# Surrogate-model predictions for materials that may not exist

Q: What does ML-HSE06 + SOC give for the GaSb/GaSb heterojunction (substrate: GaSb(001)) (remark: this method failed a lab check)?
A: The conduction band offset ΔEc (positive if lower in the first layer) is 0.00 eV.